Machine-learning estimates, not calculations

Task: estimate the ML-predicted r²SCAN+rVV10 result for Pd5B2 (100) [C2/c]/WSe2 (0001) [P63/mmc] (remark: this method failed a lab check: work of separation).
Answer: work of separation per unit area 1 J/m^2

Task: estimate the ML-predicted r²SCAN+rVV10 result for Sn (100) [I41/amd]/BiCuS2 (001) [Pnma] (remark: this method failed a lab check: work of separation).
Answer: work of separation per unit area 0.52 J/m^2

Q: What does ML-predicted r²SCAN+rVV10 give for Nb2AlC (0001) [P63/mmc]/KLaO2 (10-14) [R-3m] (remark: this method failed a lab check: work of separation)?
A: The work of separation per unit area is 1.02 J/m^2.

Task: estimate the ML-predicted r²SCAN+rVV10 result for Cmc21 Si2N2O(100) on Pnma YScO3(110).
Answer: work of separation per unit area 3 J/m^2

Q: What does ML-predicted r²SCAN+rVV10 give for PtSn2 (111) [Fm-3m]/La2BiO2 (103) [I4/mmm]?
A: The work of separation per unit area is 0.94 J/m^2.

Q: What does ML-predicted r²SCAN+rVV10 give for W (110) [Pm-3n]/RbSmO2 (10-14) [R-3m] (remark: this method failed a lab check: work of separation)?
A: The work of separation per unit area is 1.55 J/m^2.

Q: What does ML-predicted r²SCAN+rVV10 give for F-43m InP(111)B on I222 Ag2BaSnSe4(010)?
A: The work of separation per unit area is 0.8 J/m^2.

Q: What does ML-predicted r²SCAN+rVV10 give for CaTe (100) [Fm-3m]/GaAs (100) [F-43m]?
A: The work of separation per unit area is 0.44 J/m^2.

Q: What does ML-predicted r²SCAN+rVV10 give for I4/mcm Zr2Si(101) on Im-3m V(100)?
A: The work of separation per unit area is 3.64 J/m^2.

Q: What does ML-predicted r²SCAN+rVV10 give for LiGaO2 (100) (β-NaFeO2 type) with an Al3Sc (111) overlayer (remark: this method failed a lab check: a work of adhesion's change between two substrates)?
A: The interface separation energy is 2.36 J/m^2.

Q: What does ML-predicted r²SCAN+rVV10 give for HfB2 (10-11) [P6/mmm]/GaN (10-10) [P63mc] (remark: this method failed a lab check: work of separation)?
A: The work of separation per unit area is 2.28 J/m^2.

Task: estimate the ML-predicted r²SCAN+rVV10 result for Bi2Al4O9 (001) [Pbam]/Cu2CdSnS4 (001) [I-42m].
Answer: work of separation per unit area 0.39 J/m^2

Q: What does ML-predicted r²SCAN+rVV10 give for Co(0001) on AlF3(10−10) (rhombohedral trifluoride structure) (remark: this method failed a lab check: a work of adhesion's change between two substrates)?
A: The interface separation energy is 0.72 J/m^2.

Q: What does ML-predicted r²SCAN+rVV10 give for Ti5Si3 (0001) [P63/mcm]/K (111) [Im-3m]?
A: The work of separation per unit area is 1.09 J/m^2.

Q: What does ML-predicted r²SCAN+rVV10 give for Be (0001) [P63/mmc]/SiC2N4 (111) [Pn-3m] (remark: this method failed a lab check: work of separation)?
A: The work of separation per unit area is 1.16 J/m^2.

Q: What does ML-predicted r²SCAN+rVV10 give for NdHg (100) [Pm-3m]/ScAl3 (110) [Pm-3m]?
A: The work of separation per unit area is 2.36 J/m^2.

Task: estimate the ML-predicted r²SCAN+rVV10 result for Al2O3 (0001) [R-3c]/CdTe (111)B [F-43m].
Answer: work of separation per unit area 0.94 J/m^2

Task: estimate the ML-predicted r²SCAN+rVV10 result for W2C (101) [Pbcn]/DyNiSb (110) [F-43m] (remark: this method failed a lab check: work of separation).
Answer: work of separation per unit area 3.12 J/m^2

Task: estimate the ML-predicted r²SCAN+rVV10 result for R-3 ZnTiO3(10-14) on Fm-3m K2Pt(110).
Answer: work of separation per unit area 1.03 J/m^2

Task: estimate the ML-predicted r²SCAN+rVV10 result for Pd (111) [Fm-3m]/ScF3 (110) [Pm-3m] (remark: this method failed a lab check: work of separation).
Answer: work of separation per unit area 0.45 J/m^2

Task: estimate the ML-predicted r²SCAN+rVV10 result for TiS2 (0001) [P-3m1]/Cu3TaTe4 (110) [P-43m].
Answer: work of separation per unit area 0.42 J/m^2

Task: estimate the ML-predicted r²SCAN+rVV10 result for MgAl2O4 (100) [Fd-3m]/BaMg2Sb2 (0001) [P-3m1].
Answer: work of separation per unit area 1.54 J/m^2

Task: estimate the ML-predicted r²SCAN+rVV10 result for WSi2 (001) [I4/mmm]/TaC (100) [Fm-3m].
Answer: work of separation per unit area 3.75 J/m^2

Task: estimate the ML-predicted r²SCAN+rVV10 result for Ag2SO4 (001) [Fddd]/LiO (10-10) [P63/mmc].
Answer: work of separation per unit area 0.47 J/m^2